Machine-learning estimates, not calculations

Formula & Space group & Case & Method & Result \\
\hline
wurtzite beryllium oxide & - & P-Na pair (P_Be–Naᵢ) & ML-predicted HSE06 & binding energy (positive if they attract) (between neutral defects) 4.07 eV \\
bixbyite In2O3 & Ia-3 & Lu on In's site next to interstitial K & ML-estimated HSE06 & binding energy (positive if they attract) (Lu_In(0) + K_i(+1) → Lu_In–K_i(+1)) 0.06 eV \\
monoclinic zirconium dioxide & P2₁/c & Si-Fe pair (Si_Zr–Feᵢ) & ML-HSE06 & binding energy (positive if they attract) (between neutral defects) 0.98 eV \\
sphalerite zinc telluride & - & F-F pair (FTe–FTe) & ML-predicted HSE06 & binding energy (positive if they attract) (between neutral defects) 1.48 eV \\
zinc-blende SiGe & F4̄3m & H-N pair (Hᵢ–Nᵢ), modeled as an ordered alloy & ML-estimated HSE06 & binding energy (positive if they attract) (H_i(+1) + N_i(-1) → H_i–N_i(0)) 1.97 eV \\
zinc-blende GaAs & F-43m & F on As's site next to interstitial F & ML-predicted HSE06 & binding energy (positive if they attract) (Fermi level at the valence band's top) 1.66 eV \\
4H-silicon carbide & - & In-Zn pair (InSi–ZnC) & estimated HSE06 & binding energy (positive if they attract) (Fermi level at mid-gap) 0.11 eV \\
silicon-I & - & C-Si pair (C_Si–Siᵢ) & estimated HSE06 & binding energy (positive if they attract) (C_Si(0) + Si_i(+2) → C_Si–Si_i(+2)) 0.77 eV \\
c-boron arsenide & - & Be-Sc pair (BeB–ScB) & estimated HSE06 & binding energy (positive if they attract) (Be_B(-1) + Sc_B(0) → Be_B–Sc_B(-1)) 0.04 eV \\
anatase (titanium dioxide) & - & vacancy-Fe pair (Va_Ti–Feᵢ) & ML-predicted HSE06 & binding energy (positive if they attract) (v_Ti(-4) + Fe_i(+1) → v_Ti–Fe_i(-3)) 1.22 eV \\
wurtzite aluminum nitride & P6₃mc & Ag-S pair (AgAl–SN) & ML-predicted HSE06 & binding energy (positive if they attract) (Fermi level at the conduction band's bottom) 1.38 eV \\
monoclinic hafnia & P2₁/c & Si-Ta pair (SiO–TaHf) & surrogate HSE06 & binding energy (positive if they attract) (Si_O(-2) + Ta_Hf(+1) → Si_O–Ta_Hf(-1)) 1.39 eV \\
diamond-cubic germanium & - & B-Nb pair (BGe–NbGe) & ML-HSE06 & binding energy (positive if they attract) (B_Ge(-1) + Nb_Ge(+1) → B_Ge–Nb_Ge(0)) 0.37 eV \\
2H-tungsten diselenide & - & C-Na pair (C_Se–Naᵢ) & ML-predicted HSE06 & binding energy (positive if they attract) (Fermi level at mid-gap) 0.69 eV \\
cuprite (copper(I) oxide) & - & Ga-N pair (GaCu–NO) & ML-HSE06 & binding energy (positive if they attract) (Fermi level at the conduction band's bottom) 0.29 eV \\
corundum (aluminum oxide) & - & La-Li pair (La_Al–Liᵢ) & estimated HSE06 & binding energy (positive if they attract) (Fermi level at mid-gap) 0.21 eV \\
β-silicon nitride & P6₃/m & Sc-H pair (Sc_Si–Hᵢ) & ML-HSE06 & binding energy (positive if they attract) (between neutral defects) 4.68 eV \\
HfZrO₄ (HZO) & Pc & Ba-C pair (BaZr–CO), modeled as an ordered alloy & surrogate HSE06 & binding energy (positive if they attract) (Fermi level at the conduction band's bottom) -1.24 eV \\
rutile tin dioxide & P4₂/mnm & Ag-Mn pair (AgSn–MnSn) & ML-HSE06 & binding energy (positive if they attract) (Ag_Sn(0) + Mn_Sn(+1) → Ag_Sn–Mn_Sn(+1)) 1.11 eV \\
hexagonal boron nitride & - & Re-C pair (Re_B–Cᵢ) & surrogate HSE06 & binding energy (positive if they attract) (Re_B(0) + C_i(0) → Re_B–C_i(0)) 3.61 eV \\
wurtzite ZnO & P63mc & I on O's site next to Li on Zn's site & ML-predicted HSE06 & binding energy (positive if they attract) (between neutral defects) 3.5 eV \\
monoclinic gallium(III) oxide & - & Ga-C pair (Ga_O–Cᵢ) & estimated HSE06 & binding energy (positive if they attract) (Ga_O(+1) + C_i(+2) → Ga_O–C_i(+3)) 0.67 eV \\
antiferrodistortive STO & - & Fe-Ge pair (FeSr–GeSr) & ML-estimated HSE06 & binding energy (positive if they attract) (Fe_Sr(0) + Ge_Sr(+2) → Fe_Sr–Ge_Sr(+2)) 0.22 eV \\
alpha-quartz silica & - & Be-C pair (BeSi–CO) & surrogate HSE06 & binding energy (positive if they attract) (between neutral defects) 5.38 eV \\
fluorite calcium fluoride & - & In-Ni pair (In_Ca–Niᵢ) & surrogate HSE06 & binding energy (positive if they attract) (In_Ca(+1) + Ni_i(+1) → In_Ca–Ni_i(+2)) -0.23 eV \\
InGaZnO₄ (IGZO) & P2/m & Mg-Se pair (MgIn–SeO), modeled as an ordered alloy & ML-estimated HSE06 & binding energy (positive if they attract) (Mg_In(0) + Se_O(+3) → Mg_In–Se_O(+3)) 2.18 eV \\
α-quartz GeO2 & P3121 & Sn on Ge's site next to Ti on Ge's site & ML-estimated HSE06 & binding energy (positive if they attract) (Sn_Ge(0) + Ti_Ge(+1) → Sn_Ge–Ti_Ge(+1)) 0.18 eV \\
2H-MoS2 & P63/mmc & Mg on Mo's site next to interstitial Mn & estimated HSE06 & binding energy (positive if they attract) (Fermi level at the conduction band's bottom) 2.02 eV \\
ZrSiO₄ (zirconium silicate) & I4₁/amd & Ca-Cu pair (CaZr–CuSi) & ML-estimated HSE06 & binding energy (positive if they attract) (Ca_Zr(-2) + Cu_Si(-1) → Ca_Zr–Cu_Si(-3)) -0.2 eV \\
hexagonal gallium nitride & - & Mn-Na pair (Mn_Ga–Naᵢ) & ML-HSE06 & binding energy (positive if they attract) (between neutral defects) 2.27 eV \\
cubic Y2O3 & Ia-3 & Ca on Y's site next to Mo on Y's site & estimated HSE06 & binding energy (positive if they attract) (Ca_Y(-1) + Mo_Y(-1) → Ca_Y–Mo_Y(-2)) -0.13 eV \\
zinc-blende InP & F-43m & As on In's site next to W on In's site & ML-HSE06 & binding energy (positive if they attract) (As_In(+1) + W_In(+2) → As_In–W_In(+3)) 0.08 eV \\